Machine-learning estimates, not calculations

{"compound": "monoclinic zirconia", "system": "lanthanum-potassium pair (La_Zr–K_i)", "method": "ML-estimated HSE06", "remark": "shallow levels aren't counted", "(2+/+) level relative to the valence band maximum [eV]": 0.3}
{"compound": "4H-silicon carbide", "space_group": "P63mc", "system": "chlorine-oxygen pair (Cl_C–O_C)", "method": "ML-predicted HSE06", "remark": "shallow levels aren't counted", "(2+/+) level relative to the valence band maximum [eV]": 2.06}
{"compound": "low quartz (silica)", "system": "potassium-sodium pair (K_i–Na_i)", "method": "ML-estimated HSE06", "pair binding energy for K_i^{+} + Na_i^{+} → (K_i–Na_i)^{2+} (positive means attraction) [eV]": -0.96}
{"compound": "2H-molybdenum disulfide", "space_group": "P63/mmc", "system": "hafnium-oxygen pair (Hf_Mo–O_i)", "method": "ML-predicted HSE06", "pair binding energy for Hf_Mo^{2-} + O_i^{0} → (Hf_Mo–O_i)^{2-} (positive means attraction) [eV]": 0.17}
{"compound": "HZO", "space_group": "Pc", "system": "indium-tantalum pair (In_Zr–Ta_Hf), modeled as an ordered alloy", "method": "surrogate HSE06", "pair binding energy for Fermi level at the host's own trapped hole's level (positive means attraction) [eV]": -0.03}
{"compound": "hexagonal germanium dioxide", "system": "boron-fluorine pair (B_Ge–F_O)", "method": "ML-estimated HSE06", "pair binding energy for B_Ge^{-} + F_O^{+} → (B_Ge–F_O)^{0} (positive means attraction) [eV]": 2.16}
{"compound": "monoclinic hafnium oxide", "space_group": "P21/c", "system": "carbon-sodium pair (C_Hf–Na_Hf)", "method": "estimated HSE06", "remark": "shallow levels aren't counted", "(5-/7-) level's depth below the conduction band minimum [eV]": 0.06}
{"compound": "ZrSiO4", "space_group": "I41/amd", "system": "As on Si's site next to S on O's site", "method": "surrogate HSE06", "pair binding energy for Fermi level at the valence band maximum (positive means attraction) [eV]": -1.14}
{"compound": "zinc oxide", "system": "carbon-indium pair (C_O–In_Zn)", "method": "surrogate HSE06", "pair binding energy for Fermi level at the valence band maximum (positive means attraction) [eV]": -1.47}
{"compound": "diamond-cubic carbon", "system": "niobium hopping between interstitial positions, charge state +1", "method": "ML-predicted HSE06", "migration barrier [eV]": 3.41}
{"compound": "α-alumina", "space_group": "R-3c", "system": "arsenic-copper pair (As_O–Cu_i)", "method": "ML-estimated HSE06", "pair binding energy for neutral defects (positive means attraction) [eV]": 5.29}
{"compound": "cubic boron arsenide", "space_group": "F-43m", "system": "arsenic-nitrogen pair (As_B–N_i)", "method": "ML-estimated HSE06", "pair binding energy for neutral defects (positive means attraction) [eV]": 1.55}